{"formula": "C2/m CuAl(11-2) on Fm-3m MgO(100)", "xc": "ML-r2SCAN+rVV10", "remark": "this method failed a lab check", "work of interfacial separation [J m⁻²]": 0.90}
{"formula": "Pt (111) grown on CsGeI3 (11-20)", "xc": "ML-r2SCAN+rVV10", "remark": "this method failed a lab check", "work of interfacial separation [J m⁻²]": 0.97}
{"formula": "CaSe (100) grown on hexagonal CdS (10-10)", "xc": "ML-r2SCAN+rVV10", "remark": "this method failed a lab check", "work of interfacial separation [J m⁻²]": 0.53}
{"formula": "BaPd (010) grown on CsHgF3 (100)", "xc": "ML-r2SCAN+rVV10", "remark": "this method failed a lab check", "work of interfacial separation [J m⁻²]": 2.81}
{"formula": "NdCuS2 (001) grown on RbTbS2 (0001)", "xc": "ML-r2SCAN+rVV10", "remark": "this method failed a lab check", "work of interfacial separation [J m⁻²]": 0.28}
{"formula": "F-43m GaAs(100) on P63/mmc Ti2AlC(0001)", "xc": "ML-r2SCAN+rVV10", "remark": "this method failed a lab check", "work of interfacial separation [J m⁻²]": 3.72}
{"formula": "Pd2Si (11-21) grown on Sr2Ga2O5 (001) [P21/c]", "xc": "ML-r2SCAN+rVV10", "remark": "this method failed a lab check", "work of interfacial separation [J m⁻²]": 1.33}
{"formula": "ZnAs (100) grown on CuInS2 (101)", "xc": "ML-r2SCAN+rVV10", "remark": "this method failed a lab check", "work of interfacial separation [J m⁻²]": 0.80}